Estimates, from a fitted model

# ML-estimated linear thermal expansion coefficient [×10⁻⁶ K⁻¹]; ML-estimated modulus of compression [GPa]
BaGeN₂, 9.1 102
CaSr₀.₁Cd₀.₉AsF, 17.8 60
Rb3EuW3O12, 12.6 54
Sm2Cr2In3H27C12, 21.8 19.6
Fe₃Al₂(GeO₄)₃, 5.5 177
Fe₀.₉₉₃₄Ti₀.₀₀₁₈Mn₀.₀₀₂₇Cd₀.₀₀₀₁O₁.₀₀₂, 14.3 152
BaSnGe₂O₆, 8.8 61
DyNi2Sn, 14.1 114
intermetallic WAl, 7.6 207
zirconium tungsten molybdenum oxide (ZrW₁.₉₉Mo₀.₀₁O₈), -9.4 82
chromium bismuth telluride (Cr₀.₃Bi₁.₇Te₃), 15.2 35.7
PbHgO2, 16.0 42.0
CrFeNiPt [Fm-3m], 12.2 188
Sb₄Ce [#139], 14.8 54
intermetallic Li₃Ga, 32.1 26.9
FeGeP₃O₁₁ [#167], 6.9 70